Surrogate-model predictions

Formula & Method & Remark & Work of separation [J/m²] \\
\hline
chalcopyrite ZnSnSb2(110) deposited on cubic BaF2(110) & estimated r²SCAN+rVV10 & - & 0.5 \\
α-Pt2Si(101) deposited on tetragonal Sn(101) & estimated r²SCAN+rVV10 & - & 2.12 \\
CsCl-type NdCd(110) deposited on tetragonal HfH2(112) & estimated r²SCAN+rVV10 & - & 2.06 \\
hexagonal YB2(10-11) deposited on rhombohedral Y6WO12(01-12) & estimated r²SCAN+rVV10 & this method failed a lab check: work of separation & 2 \\
hexagonal V2AlC(0001) deposited on Heusler Co2MnGe(110) & estimated r²SCAN+rVV10 & - & 5.15 \\
ZrSi2-type HfGe2(010) deposited on monoclinic Ta2O5(110) & estimated r²SCAN+rVV10 & this method failed a lab check: work of separation & 1.67 \\
orthorhombic SrSn(010) deposited on monoclinic Nb2Se3(10-1) & estimated r²SCAN+rVV10 & - & 0.96 \\
hexagonal Cd(10-10) deposited on cubic ZrN(100) & estimated r²SCAN+rVV10 & - & 1.35 \\
bcc Na(110) deposited on hexagonal K3Bi(10-10) & estimated r²SCAN+rVV10 & this method failed a lab check: work of separation & 0.25 \\
I-42m V3S(110) on P63/mmc Tb(0001) & estimated r²SCAN+rVV10 & - & 2.92 \\
Pb(001) on Mo2N(100) (anti-anatase structure) & estimated r²SCAN+rVV10 & this method has passed no lab check, and failed one on pairs that react & 1.65 \\
tetragonal Sn(101) deposited on cubic TiRu(111) & estimated r²SCAN+rVV10 & - & 3.61 \\